amorphous Ti0.57Al0.43O1.58N0.14 / ML-r2SCAN+rVV10 (remark: a learned potential made the glass) / gravimetric density 3.7 g cm⁻³
amorphous Hf87Y8Co5 oxide / ML-r2SCAN+rVV10 (remark: a learned potential made the glass) / gravimetric density 9.1 g cm⁻³
amorphous W77Nb13Ta10 / ML-r2SCAN (remark: a learned potential made the glass) / gravimetric density 16.2 g cm⁻³
amorphous TiO2-doped HfO2 (19 mol% TiO2) / ML-r2SCAN+rVV10 (remark: a learned potential made the glass) / gravimetric density 8.6 g cm⁻³
amorphous Hf45Ge39Zr12Sb4 / ML-r2SCAN+rVV10 (remark: a learned potential made the glass) / gravimetric density 10.4 g cm⁻³
amorphous TiO2-Ta2O5-Al2O3 (molar ratio 71:20.6:8.4) / ML-r2SCAN+rVV10 (remark: a learned potential made the glass) / gravimetric density 5.4 g cm⁻³
amorphous Ni30P28Y24Cu18 / ML-r2SCAN (remark: a learned potential made the glass) / gravimetric density 6.2 g cm⁻³
amorphous Si0.61Sc0.23Al0.16O1.55N0.17 / ML-r2SCAN+rVV10 (remark: a learned potential made the glass) / gravimetric density 2.8 g cm⁻³
amorphous Te41Ga28In19Se12 / ML-r2SCAN+rVV10 (remark: a learned potential made the glass) / gravimetric density 5.5 g cm⁻³
amorphous Ba34Zr31Mg23Hf12 oxide / ML-r2SCAN+rVV10 (remark: a learned potential made the glass) / gravimetric density 5.4 g cm⁻³
amorphous Bi2O3-Al2O3-Y2O3 (28 mol% Al2O3 and 4 mol% Y2O3, balance Bi2O3) / ML-r2SCAN+rVV10 (remark: a learned potential made the glass) / gravimetric density 7.3 g cm⁻³
amorphous Ge60Al30Zr10 oxynitride with 30% N / ML-r2SCAN+rVV10 (remark: a learned potential made the glass) / gravimetric density 4.3 g cm⁻³
amorphous As43Sb25Si7Se25 / ML-r2SCAN+rVV10 (remark: a learned potential made the glass) / gravimetric density 4.9 g cm⁻³
amorphous Si0.69Al0.19B0.12O0.74N0.74 / ML-r2SCAN+rVV10 (remark: a learned potential made the glass) / gravimetric density 2.7 g cm⁻³
amorphous Te55Se25Ge20 / ML-r2SCAN+rVV10 (remark: a learned potential made the glass) / gravimetric density 5.1 g cm⁻³
amorphous Ba50Nb29N21 / ML-r2SCAN (remark: a learned potential made the glass) / gravimetric density 4.9 g cm⁻³
amorphous La2O3-TiO2-Nb2O5 (molar ratio 62.2:31.9:5.9) / ML-r2SCAN+rVV10 (remark: a learned potential made the glass) / gravimetric density 5.8 g cm⁻³
amorphous Hf0.71Al0.15Zr0.1Sr0.04O0.75N0.75 / ML-r2SCAN+rVV10 (remark: a learned potential made the glass) / gravimetric density 8.5 g cm⁻³
amorphous SiO2-ZnO (molar ratio 88:12) / ML-r2SCAN+rVV10 (remark: a learned potential made the glass) / gravimetric density 2.4 g cm⁻³
amorphous Y35Nb26Ta25Si14 oxide / ML-r2SCAN+rVV10 (remark: a learned potential made the glass) / gravimetric density 5.5 g cm⁻³
amorphous ZrO2-P2O5 (molar ratio 75:25) / ML-r2SCAN+rVV10 (remark: a learned potential made the glass) / gravimetric density 4.1 g cm⁻³
amorphous Se59S24Ta11P6 / ML-r2SCAN+rVV10 (remark: a learned potential made the glass) / gravimetric density 4.1 g cm⁻³
amorphous Fe62Y21Co17 / ML-r2SCAN (remark: a learned potential made the glass) / gravimetric density 6.7 g cm⁻³
amorphous Se64Hf24Si12 / ML-r2SCAN+rVV10 (remark: a learned potential made the glass) / gravimetric density 6.3 g cm⁻³
amorphous Sn44Si34Ga22 oxide / ML-r2SCAN+rVV10 (remark: a learned potential made the glass) / gravimetric density 4.7 g cm⁻³
amorphous Si46Zr35Ni19 oxynitride with 35% N / ML-r2SCAN+rVV10 (remark: a learned potential made the glass) / gravimetric density 4.2 g cm⁻³
amorphous As21Ge5Te70S4 / ML-r2SCAN+rVV10 (remark: a learned potential made the glass) / gravimetric density 5.4 g cm⁻³
amorphous Hf52Ti25Y23 oxide / ML-r2SCAN+rVV10 (remark: a learned potential made the glass) / gravimetric density 7.3 g cm⁻³
amorphous Se55Te31Ge7Sb7 / ML-r2SCAN+rVV10 (remark: a learned potential made the glass) / gravimetric density 5.0 g cm⁻³
amorphous ZrO2-Nb2O5-HfO2 (molar ratio 77.5:12.4:10.1) / ML-r2SCAN+rVV10 (remark: a learned potential made the glass) / gravimetric density 5.7 g cm⁻³
amorphous TeO2-Nb2O5-Al2O3-B2O3 (molar ratio 83:9.9:4.7:2.3) / ML-r2SCAN+rVV10 (remark: a learned potential made the glass) / gravimetric density 5.1 g cm⁻³
amorphous SnO2-TiO2-ZnO (molar ratio 45:33:22) / ML-r2SCAN+rVV10 (remark: a learned potential made the glass) / gravimetric density 5.6 g cm⁻³